MgSc6H2O9 (space group #45), absolute temperature 300 K by ML-r2SCAN meta-GGA => tunnelling percent of conductivity 6.0
SrCd2P2 (space group #164), absolute temperature 300 K by ML-r2SCAN meta-GGA => tunnelling percent of conductivity 1.9
Sr3Lu3Al2InSe12 (space group #143), absolute temperature 300 K by ML-r²SCAN+rVV10 => tunnelling percent of conductivity 23.5
CoLa5S8 (space group F-43m), at 300 K by ML-r²SCAN+rVV10 => tunnelling percent of conductivity 15.3
Na4Ca3Ge3As6 (space group #81), absolute temperature 300 K by ML-r2SCAN meta-GGA => tunnelling percent of conductivity 20.5
KCdAuS2 (space group #54), absolute temperature 300 K by ML-r²SCAN+rVV10 => tunnelling percent of conductivity 18.7
Ba3Tl2P4 (space group C2/c), at 300 K by ML-r²SCAN+rVV10 => tunnelling percent of conductivity 12.7
Hg6Ge2O7 (space group C2/m), at 300 K by ML-r2SCAN meta-GGA => tunnelling percent of conductivity 15.9
Sr3CaGe3B6PbO21 (space group #2), absolute temperature 300 K by ML-r2SCAN meta-GGA => tunnelling percent of conductivity 18.5
Ag2NiSnO4 (space group #10), absolute temperature 300 K by ML-r²SCAN+U => tunnelling percent of conductivity 1.3
Sr3Fe2O6 (space group #139), absolute temperature 300 K by ML-r2SCAN meta-GGA => tunnelling percent of conductivity 8.5
CeSn3O8 (space group #2), absolute temperature 300 K by ML-r2SCAN meta-GGA => tunnelling percent of conductivity 6.0
HoScTe3 (space group Pm), at 300 K by ML-r2SCAN meta-GGA => tunnelling percent of conductivity 6.7
Cd3Ga2P4 (space group #15), absolute temperature 300 K by ML-r²SCAN+rVV10 => tunnelling percent of conductivity 8.2
sodium bismuth sulfide (NaBiS2) (space group #111), absolute temperature 300 K by ML-r2SCAN meta-GGA => tunnelling percent of conductivity 16.5
BaCaAs2O7 (space group #62), absolute temperature 300 K by ML-r2SCAN meta-GGA => tunnelling percent of conductivity 39.2
Sb5Se5S2 (space group #1), absolute temperature 300 K by ML-r2SCAN meta-GGA => tunnelling percent of conductivity 27.3
ZnAs2 (space group C2/c), at 300 K by ML-r2SCAN meta-GGA => tunnelling percent of conductivity 1.0
Sr3CuSnO6 (space group #15), absolute temperature 300 K by ML-r2SCAN meta-GGA => tunnelling percent of conductivity 10.1
AgAlGeSe4 (space group #82), absolute temperature 300 K by ML-r²SCAN+rVV10 => tunnelling percent of conductivity 3.3
Lu3Zr3MoP2O16 (space group P-1), at 300 K by ML-r²SCAN+U => tunnelling percent of conductivity 11.3
Zn3Ge5P6 (space group #2), absolute temperature 300 K by ML-r2SCAN meta-GGA => tunnelling percent of conductivity 1.7
Ba6U3Fe4Ni3O24 (space group #225), absolute temperature 300 K by ML-r²SCAN+U => tunnelling percent of conductivity 16.3
KOsBeH7 (space group C2221), at 300 K by ML-r2SCAN meta-GGA => tunnelling percent of conductivity 15.9